compound & space group & system & functional & E$_{vac}$ − E$_{VBM}$ [eV] \\
\hline
InAl$_3$P$_4$ & P$\bar{4}$3m, No. 215 & (100) slab, from the bulk band edges & ML-r2SCAN+rVV10 & 5.62 \\
SrYNaS$_3$ & P2$_1$/m, No. 11 & (001) slab, from the bulk band edges & ML-r2SCAN+rVV10 & 4.74 \\
Rb2Ag(ICN)3 & P21/c & (110) surface, from the bulk band edges & ML-r²SCAN & 5.95 \\
Ni$_2$MoO$_6$ & C222, No. 21 & (101) slab, from the bulk band edges & ML-HSE & 7.98 \\
Ba3P3O10Br & P212121 & (010) surface, from the bulk band edges & ML-HSE & 7.49 \\
SrRhBiO$_6$ & P$\bar{3}$1c, No. 163 & (0001) slab, from the bulk band edges & ML-HSE & 5.44 \\
Ti$_2$GaP$_3$PdO$_{14}$ & Cm, No. 8 & (110) slab, from the bulk band edges & ML-r²SCAN & 7.07 \\
ReSi$_3$S$_8$ & P6$_3$/mmc, No. 194 & (0001) slab, from the bulk band edges & ML-r2SCAN+rVV10 & 5.76 \\
C$_{11}$H$_{14}$O$_5$ & P2$_1$, No. 4 & (100) slab, from the bulk band edges & ML-HSE & 6.29 \\
Ba$_3$Cd$_5$In$_4$Ge$_3$S$_{20}$ & P2$_1$/m, No. 11 & (010) slab, from the bulk band edges & ML-HSE & 6.55 \\
Ga$_7$BO$_{12}$ & P$\bar{1}$, No. 2 & (001) slab, from the bulk band edges & ML-r²SCAN & 7.94 \\
La$_2$Tl$_3$In$_3$Co$_2$O$_{15}$ & P3m1, No. 156 & (10$\bar{1}$1) slab, from the bulk band edges & ML-r²SCAN & 5.80 \\